Estimated by a model fitted to DFT

## diamond (C), nearest-neighbour pair of the B_C substitutional defect and the Cl-on-C substitution
surrogate HSE06 results
remark: shallow levels aren't counted
location of ε(+1/0) above the valence band edge: 3.35 eV

## polar orthorhombic HfO2, W-on-Hf substitution next to substitutional Ti on the Hf site
estimated HSE06 results
remark: shallow levels aren't counted
-6/-8 level relative to the VBM: 6.03 eV

## β-Si3N4, nearest-neighbor pair of an O_i interstitial and niobium at a silicon site
ML-estimated HSE06 results
remark: shallow levels aren't counted
transition level above valence band (-2/-3): 5.18 eV

## quartz-type GeO2, one Mg atom in place of a host Ge atom immediately neighbouring substitutional Be on the Ge site
ML-estimated HSE06 results
remark: shallow levels aren't counted
ε(-1/-2) − E_V: 3.34 eV